{"formula": "NbMnSi6", "sg": "P4/mmm", "xc": "ML-r²SCAN", "electrical resistivity times electron MFP [×10⁻¹⁶ Ω m²]": 30.3}
{"formula": "GaSr4P", "sg": "No. 62", "xc": "ML-r²SCAN", "electrical resistivity times electron MFP [×10⁻¹⁶ Ω m²]": 252}
{"formula": "Pd2La3O6", "sg": "No. 139", "xc": "ML-r²SCAN", "electrical resistivity times electron MFP [×10⁻¹⁶ Ω m²]": 40.6}
{"formula": "Sn2RuSc6", "sg": "No. 189", "xc": "ML-r²SCAN", "electrical resistivity times electron MFP [×10⁻¹⁶ Ω m²]": 36.3}